Q: What does ML-r2SCAN with HSE06 band edges give for a B vacancy defect (Vac_B) in ordered AuBSe0.5S1.5 (space group C2) (remark: further charges may be stable)?
A: The (+/0) defect level above the top of the valence band is 0.36 eV.

Task: estimate the ML-r²SCAN result for a (100)-oriented surface of strontium beryllium bromide (SrBeBr4) (space group I41cd).
Answer: γ_surf 0.16 J m-2

Q: What does ML-r2SCAN+rVV10 give for the (01-12) surface of In32SiP31 (space group R-3m)?
A: The γ_surf is 0.80 J m-2.

Q: What does an ML model of the study of adsorption in HSE06 (starting from r2SCAN+rVV10's structures) give for a (110)-oriented surface of Ti2Si3As (space group Cmcm)?
A: The adsorption energy E_ads of HCOO calculated with the HSE06 hybrid functional is -2.26 eV.

Task: estimate the ML-r2SCAN+rVV10 result for amorphous Si0.39P0.29Y0.28B0.04Ox (remark: a learned potential made the glass).
Answer: ΔE_form -3.06 eV per atom

Q: What does ML-r²SCAN give for ZnCr2(SO3)4 (space group Pc)?
A: The hole effective mass is 10.0 mₑ.

Q: What does ML-r2SCAN+U+rVV10 give for the (010) surface of ZnWO4 (space group P2/c)?
A: The E_vac − E_VBM is 7.54 eV.

Q: What does ML-r²SCAN give for Sc2Ti2B3N (space group R-3m)?
A: The K_0 is 172 GPa.

Task: estimate the ML-r2SCAN+rVV10 result for bilayer PbCr2Te2S2 (remark: this method failed a lab check).
Answer: W_sep 0.389 J m-2

Q: What does ML-r²SCAN give for terbium cobalt boride (Tb4CoB3) (space group Fmm2)?
A: The ΔE_f is -0.31 eV per atom.

Q: What does ML-HSE give for a (100)-oriented surface of francium magnesium bromide (Fr2MgBr4) (space group Pnma) (from the bulk band edges)?
A: The E_vac − E_VBM is 6.83 eV.

Task: estimate the ML-r²SCAN result for a Zr3Ir/3C-SiC(110) stack.
Answer: interfacial energy 1.22 J m-2

Q: What does ML-r²SCAN give for a (011)-oriented surface of yttrium gallium nitride (Y3GaN2) (space group Immm)?
A: The work function φ is 2.89 eV.

Q: What does ML-r²SCAN give for lanthanum ruthenium palladium germanide (La2RuPdGe4) (space group Amm2)?
A: The shear modulus of elasticity is 41.0 GPa.

Q: What does an ML model of the study of adsorption in HSE06 (starting from r2SCAN's structures) give for the (011) surface of Er3Ru2GaGe2 (space group Cmcm)?
A: The hybrid-DFT (HSE06) adsorption energy for *H is -1.05 eV.

Task: estimate the ML-r2SCAN with HSE06 band edges result for Ga substituting for As (Ga_As) in magnesium arsenide (MgAs4) (space group P41212) (defect formation energy minimized over growth conditions) (remark: further charges may be stable).
Answer: energy of defect formation with the Fermi level at the gap centre 1.14 eV

Task: estimate the ML-r²SCAN result for amorphous Y85Si15 oxynitride with 5% N (remark: a learned potential made the glass).
Answer: static k value 17.0

Task: estimate the ML-DD-r2SCANH result for CaB2C2 (space group I4/mcm).
Answer: predicted electronic band gap 1.01 eV

Q: What does ML-r2SCAN+rVV10 give for amorphous gallium zinc indium oxide (Ga0.43Zn0.32In0.25O1.34) (remark: a learned potential made the glass)?
A: The ΔE_form is -1.82 eV per atom.

Task: estimate the ML-HSE result for sodium calcium molybdenum oxide (Na2CaMo3O8) (space group P21) (remark: without LO-TO splitting).
Answer: highest Γ-point phonon frequency 775 cm-1

Q: What does ML-HSE give for a (010)-oriented surface of strontium zinc oxide (Sr2ZnO3) (space group Imm2) (from the bulk band edges)?
A: The E_vac − E_VBM is 4.06 eV.

Task: estimate the ML-r2SCAN+rVV10 result for F-43m ZnS(110) on P63/m PrBr3(10-10) (remark: this method failed a lab check).
Answer: ideal work of separation 0.22 J m-2

Q: What does ML-r²SCAN give for a (0001)-oriented surface of Mn3Co2La5 intermetallic (space group P-3)?
A: The E_ads(H) from r2SCAN is -0.82 eV.

Task: estimate the ML-r2SCAN+U result for Cu4Si2Te3S3 (space group Pmmn).
Answer: ion-clamped dielectric constant 9.2